Approximate values from a learned model for possibly hypothetical materials (not first-principles results):

Task: estimate the ML-DFT (r2SCAN) result for amorphous Hf87Zr13 oxynitride with 50% N (remark: a learned potential made the glass).
Answer: ε(0) 25.9

Task: estimate the ML-DFT (r2SCAN) result for melt-quenched amorphous Hf₀.₆₂Y₀.₃₈O₀.₈₇N₀.₆₃ (remark: a learned potential made the glass).
Answer: ε(0) 22.3

Q: What does ML-DFT (r2SCAN) give for melt-quenched amorphous Se₃₈La₃₄Si₁₅Te₁₃ (remark: a learned potential made the glass)?
A: The ε(0) is 21.4.

Q: What does ML-DFT (r2SCAN) give for melt-quenched amorphous PbO-Ga₂O₃-GeO₂ (molar ratio 72.4:14.9:12.6) (remark: a learned potential made the glass)?
A: The ε(0) is 17.2.

Q: What does ML-DFT (r2SCAN) give for melt-quenched amorphous Si₀.₈₈Al₀.₁₂O₁.₁₆N₀.₅₂ (remark: a learned potential made the glass)?
A: The ε(0) is 5.61.

Q: What does ML-DFT (r2SCAN) give for melt-quenched amorphous Y₀.₄₂Hf₀.₃₁Si₀.₁₄Al₀.₁₃O₁.₂₈N₀.₃ (remark: a learned potential made the glass)?
A: The ε(0) is 16.8.

Q: What does ML-DFT (r2SCAN) give for melt-quenched amorphous HfO₂-Nb₂O₅ (molar ratio 74.2:25.8) (remark: a learned potential made the glass)?
A: The ε(0) is 20.2.

Q: What does ML-DFT (r2SCAN) give for melt-quenched amorphous Ta₂O₅-Al₂O₃-SiO₂ (molar ratio 50:22.4:27.6) (remark: a learned potential made the glass)?
A: The ε(0) is 11.5.

Task: estimate the ML-DFT (r2SCAN) result for melt-quenched amorphous Ta₂O₅-SiO₂-Ga₂O₃ (molar ratio 72.3:21.4:6.2) (remark: a learned potential made the glass).
Answer: ε(0) 15.1

Task: estimate the ML-DFT (r2SCAN) result for amorphous In46Ga26Ag21Al7 oxide (remark: a learned potential made the glass).
Answer: ε(0) 14.8

Q: What does ML-DFT (r2SCAN) give for amorphous In46Al25As18Zn11 oxide (remark: a learned potential made the glass)?
A: The ε(0) is 12.5.

Task: estimate the ML-DFT (r2SCAN) result for amorphous Ti73Cu27 oxide (remark: a learned potential made the glass).
Answer: ε(0) 28.3